ML estimates for materials that may not exist (not calculations)

melt-quenched amorphous SiLaOxNy (Si:La = 69:31, O:N = 68:32) / an ML model of a learned potential / mass density 4.03 g/cc
monoclinic ErNaO2 [#15], Cl_O / ML-r2SCAN with HSE06 band edges (remark: further charges may be stable; 4f levels left out) / (+/0) charge transition level above the VBM 5.62 eV
Rb4Cd3Br10 [P-1] / ML-r2SCAN+rVV10 / electron effective mass m* 0.43 m_0
monoclinic MnK2Cl4F2 [#12] / ML-r2SCAN+U / hole mass 1.78 m_0
Ba2SrIn2Sn3Te12 [P-1] / ML-DFT-r2SCAN (remark: without LO-TO splitting) / ω_max(Γ) 200 cm^-1
a-(Al2O3)0.543(Bi2O3)0.181(HfO2)0.276 / ML-r2SCAN+rVV10 (remark: a learned potential made the glass) / modulus of elasticity in tension 117 GPa
orthorhombic AlSi3Ge4AsRu3Au3 [#38] / ML-DFT-r2SCAN / bulk modulus K 144 GPa
mullite-type Al4Bi2O9, Pb_Bi / ML-r2SCAN with HSE06 band edges (remark: further charges may be stable) / (0/-) charge transition level above the VBM 1.25 eV
a-In6Si29Sb8Se57 (at.%) / ML-r2SCAN+rVV10 (remark: a learned potential made the glass) / modulus of elasticity in tension 19.1 GPa
a-(Ta2O5)0.323(SiO2)0.496(Al2O3)0.18 / ML-DFT-r2SCAN (remark: a learned potential made the glass) / estimated energy gap including band tails 3.74 eV
Hf4Zr2Sc6NbN12 [P4/mmm] / ML-DFT-r2SCAN / estimated E_gap 0.00 eV
tetragonal TiCuSb [#139] / ML-DFT-r2SCAN / shear modulus 45.2 GPa
TiN(001) on Ta2O5(100) (B-type pentoxide structure) / ML-r2SCAN+rVV10 with HSE06 band edges / electron barrier height 0.46 eV
a-(SiO2)0.844(B2O3)0.11(La2O3)0.046 / ML-r2SCAN with HSE06's shift (remark: a learned potential made the glass; this method failed a lab check) / estimated E_Tauc 6.84 eV
Pd in the Al matrix (T = 550 K) / ML-DFT-r2SCAN / Gibbs free energy of grain boundary segregation -0.38 eV
cubic Cr4GaNaS8 [#216], v_Cr / ML-DD-RSH-CAM (remark: further charges may be stable) / (0/-) charge transition level above the VBM 1.13 eV
orthorhombic VCa3N3 [#63], O_N / ML-r2SCAN with HSE06 band edges (remark: further charges may be stable) / (+/0) charge transition level above the VBM 1.32 eV
OsO2 on AlN(0001) / ML-r2SCAN with HSE06 band edges (remark: this method failed a lab check) / electron barrier height 3.79 eV
Ge in the Cu matrix (T = 550 K) / ML-DFT-r2SCAN / Gibbs free energy of grain boundary segregation -0.39 eV
tetragonal Ca3Te2 [#129] / ML-DFT-r2SCAN / estimated E_gap 0.00 eV
Pa-3 SrN2O6(111) on Fm-3m MgO(100) / ML-r2SCAN+rVV10 (remark: this method failed a lab check) / work of separation per unit area 0.32 J/m²
cubic AgAu3 [#221], (221) surface / ML-DFT-r2SCAN / work function φ 4.81 eV
orthorhombic Co5Mn3 [#65] / ML-DFT-r2SCAN / estimated E_gap 0.00 eV
ML bismuth selenide on a thallium(10-10) electrode / ML-r2SCAN+rVV10 / unrelaxed work of separation W_sep 0.49 J/m²